Estimated by a model fitted to DFT

Within estimated r²SCAN+rVV10, a film of FeCo(110) on ZnAl2S4(110) (remark: this method failed a lab check: work of separation) is found to have an ideal work of separation of 1.5 J/m^2.
a film of MgAg(110) on SnO2(100) was studied in estimated r²SCAN+rVV10 (remark: this method failed a lab check: work of separation), where its ideal work of separation equals 2.2 J/m^2.
I-42d CuInSe2(101) on Fm-3m CsF(110) was studied in estimated r²SCAN+rVV10, where its ideal work of separation equals 0.4 J/m^2.
Within estimated r²SCAN+rVV10, a film of MoC(11-20) on Ni3C(01-12) is found to have an ideal work of separation of 4.2 J/m^2.
a film of HfN(100) on Rb2S5(001) was studied in estimated r²SCAN+rVV10 (remark: this method failed a lab check: work of separation), where its ideal work of separation equals 2.2 J/m^2.
Within estimated r²SCAN+rVV10, a film of Pd(110) on TaRu(101) is found to have an ideal work of separation of 4.7 J/m^2.
a film of AgLaOS(001) on PbI2(0001) [4H polytype] was studied in estimated r²SCAN+rVV10, where its ideal work of separation equals 0.5 J/m^2.
a film of MgAg(111) on Bi2OS2(001) was studied in estimated r²SCAN+rVV10 (remark: this method failed a lab check: work of separation), where its ideal work of separation equals 0.8 J/m^2.
Within estimated r²SCAN+rVV10, a film of CuGaSe2(110) on LaCrO3(100) is found to have an ideal work of separation of 1.4 J/m^2.
Re(0001) on ScPO4(100) (zircon structure) was studied in estimated r²SCAN+rVV10 (remark: this method failed a lab check: a work of adhesion's change between two substrates), where its ideal work of separation equals 0.8 J/m^2.
a film of Ti5Se4(110) on LiPd(10-10) was studied in estimated r²SCAN+rVV10, where its ideal work of separation equals 1.9 J/m^2.
Within estimated r²SCAN+rVV10, Pm-3m LaZn(110) on Pnnm FeAs2(001) (remark: this method failed a lab check: work of separation) is found to have an ideal work of separation of 2.8 J/m^2.
P63/mmc Ru(10-11) on P63/mmc C(0001) was studied in estimated r²SCAN+rVV10, where its ideal work of separation equals 0.9 J/m^2.
a film of PbSe(111) on KCl(100) was studied in estimated r²SCAN+rVV10, where its ideal work of separation equals 0.2 J/m^2.
Within estimated r²SCAN+rVV10, a film of TaC(100) on LaCuOSe(101) (remark: this method failed a lab check: work of separation) is found to have an ideal work of separation of 1 J/m^2.
a film of YGe3(001) on Ta3AlC2(0001) was studied in estimated r²SCAN+rVV10, where its ideal work of separation equals 3.5 J/m^2.